Calculated results with some random noise added

Calculations on H_i migration in cadmium telluride (CdTe) (1+ charge state) with approximate DFT-HSE06 yield a 3D migration barrier of 1.31 eV.
With approximate DFT-HSE06, we obtain for diffusion of the Ga_Sn-Va_Sn complex in rutile tin dioxide (P4_2/mnm) (5- charge state) (remark: r2SCAN's barrier changed by -0.32 eV from the smaller supercell to the larger, so it may not be converged in the cell's size; The guest and the vacancy have formal charges of one sign, so they may repel, and be kept together only by the definition) a migration barrier along [0 0 1] of 1.93 eV.
With approximate DFT-r2SCAN, we obtain for H migration by the interstitial mechanism in CaF2 (Fm-3m) (fluorite-type, charge -1) a 3D migration barrier of 0.57 eV.
With approximate DFT-r2SCAN, we obtain for Zn migration by the interstitial mechanism in In2O3 (Ia-3) (bixbyite, charge +2) a 3D migration barrier of 0.62 eV.